ML estimates for known or invented materials (not calculations).

We ran ML-r2SCAN+U on BaNb₂Co₃Ni₂O₁₄ (C2/m, no. 12) and found that its formation energy with SOC is -1.88 eV/atom.

When scandium zirconium sulfide (ScZr₃S₄) (P4/mmm, no. 123) is calculated with ML-r²SCAN, the L* (CIELAB colour) is 88.2.